Properties predicted by machine learning for known or invented materials (not first-principles results).

ML-r2SCAN+rVV10 run on orthorhombic YF3(010)/tetragonal ZnP2(001) (remark: this method failed a lab check) finished: ideal work of separation = 0.38 J/m²
ML-r2SCAN+rVV10 run on orthorhombic MgB7(010)/monoclinic La2Si2O7(011) (remark: this method failed a lab check) finished: ideal work of separation = 1.71 J/m²
ML-r2SCAN+rVV10 run on cubic LaAlO3(110)/chalcopyrite-type ZnSnSb2(101) (remark: this method failed a lab check) finished: ideal work of separation = 0.57 J/m²
ML-r2SCAN+rVV10 run on hexagonal MoC(10-10)/tetragonal HgCdTe2(001) [zincblende (100)] (remark: this method failed a lab check) finished: ideal work of separation = 0.73 J/m²
ML-r2SCAN+rVV10 run on Fm-3m PbS(110) on Fm-3m Li2O(111) (remark: this method failed a lab check) finished: ideal work of separation = 0.41 J/m²
ML-r2SCAN+rVV10 run on cubic NiAl(111)/cubic GaSb(110) (remark: this method failed a lab check) finished: ideal work of separation = 2.11 J/m²
ML-r2SCAN+rVV10 run on I41/amd Sn(100) on Fm-3m NaCl(100), fit 2 (remark: this method failed a lab check) finished: ideal work of separation = 0.26 J/m²
ML-r2SCAN+rVV10 run on tetragonal FePt(001)/vacancy-ordered double perovskite Cs2ZrCl6(100) (remark: this method failed a lab check) finished: ideal work of separation = 0.25 J/m²
ML-r2SCAN+rVV10 run on cubic BaF2(111)/tetragonal InPS4(100) (remark: this method failed a lab check) finished: ideal work of separation = 0.20 J/m²
ML-r2SCAN+rVV10 run on monoclinic Ta2O5(100)/orthorhombic CoGe2(201) (remark: this method failed a lab check) finished: ideal work of separation = 0.79 J/m²
ML-r2SCAN+rVV10 run on tetragonal Ba2SnO4(001)/monoclinic Rb2PaF7(001) (remark: this method failed a lab check) finished: ideal work of separation = 0.60 J/m²
ML-r2SCAN+rVV10 run on orthorhombic ScAlN2(100) [wurtzite (11-20)]/tetragonal BaTe3(100) (remark: this method failed a lab check) finished: ideal work of separation = 0.83 J/m²
ML-r2SCAN+rVV10 run on SiO2(001) (I-42d)/tetragonal CuGaSe2(101), coincidence cell 2 (remark: this method failed a lab check) finished: ideal work of separation = 1.21 J/m²
ML-r2SCAN+rVV10 run on rhombohedral GeSb2Te4(0001)/antifluorite Na2Te(111) (remark: this method failed a lab check) finished: ideal work of separation = 0.25 J/m²
ML-r2SCAN+rVV10 run on monoclinic ZrSe3(001)/orthorhombic Si2CN4(100) (remark: this method failed a lab check) finished: ideal work of separation = 0.25 J/m²
ML-r2SCAN+rVV10 run on P-6m2 NbN(10-10) on P4mm BaTiO3(100) (remark: this method failed a lab check) finished: ideal work of separation = 1.38 J/m²
ML-r2SCAN+rVV10 run on Pnma CaMnO3(010) on I4/mmm Ca4Bi2O(001) (remark: this method failed a lab check) finished: ideal work of separation = 2.27 J/m²
ML-r2SCAN+rVV10 run on P41212 Ti5Si4(001) on Im-3m Cs(110), fit 2 (remark: this method failed a lab check) finished: ideal work of separation = 0.95 J/m²
ML-r2SCAN+rVV10 run on hexagonal Ru(0001)/orthorhombic inverse perovskite Sr3SiO(001), coincidence cell 2 (remark: this method failed a lab check) finished: ideal work of separation = 1.85 J/m²
ML-r2SCAN+rVV10 run on cubic BN(110)/orthorhombic AlInN2(100) [wurtzite (11-20)] (remark: this method failed a lab check) finished: ideal work of separation = 1.26 J/m²
ML-r2SCAN+rVV10 run on tetragonal Nb5Se4(100)/trigonal La2O3(0001) (remark: this method failed a lab check) finished: ideal work of separation = 0.55 J/m²
ML-r2SCAN+rVV10 run on t-HfO2(101)/orthorhombic Bi2S3(100) (remark: this method failed a lab check) finished: ideal work of separation = 0.55 J/m²
ML-r2SCAN+rVV10 run on Fm-3m NaCl(110) on I-4 Ti3Ge(110) (remark: this method failed a lab check) finished: ideal work of separation = 0.86 J/m²
ML-r2SCAN+rVV10 run on rhombohedral KLuS2(10-14)/tetragonal AgGaS2(101) (remark: this method failed a lab check) finished: ideal work of separation = 0.62 J/m²
ML-r2SCAN+rVV10 run on hexagonal Sc5Ge3(10-10)/delafossite PtCoO2(0001) (remark: this method failed a lab check) finished: ideal work of separation = 6.05 J/m²
ML-r2SCAN+rVV10 run on orthorhombic LaScO3(111)/hexagonal Nd2O3(0001) (remark: this method failed a lab check) finished: ideal work of separation = 1.93 J/m²
ML-r2SCAN+rVV10 run on P63/mmc Al5C3N(0001) on I4/mcm W5Si3(100) (remark: this method failed a lab check) finished: ideal work of separation = 1.61 J/m²
ML-r2SCAN+rVV10 run on t-HfO2(101)/tetragonal CdZnTe2(001) [zincblende (100)] (remark: this method failed a lab check) finished: ideal work of separation = 0.51 J/m²
ML-r2SCAN+rVV10 run on tetragonal Hf3Te2(001)/orthorhombic RuB2(110) (remark: this method failed a lab check) finished: ideal work of separation = 0.75 J/m²
ML-r2SCAN+rVV10 run on cubic LuMg(110)/orthorhombic Ba2PdF6(100) (remark: this method failed a lab check) finished: ideal work of separation = 3.22 J/m²
ML-r2SCAN+rVV10 run on tetragonal Sn(110)/cubic Y2O3(110) (remark: this method failed a lab check) finished: ideal work of separation = 0.89 J/m²
ML-r2SCAN+rVV10 run on R-3c TeO3(01-12) on P63/mmc MoSe2(0001) (remark: this method failed a lab check) finished: ideal work of separation = 0.61 J/m²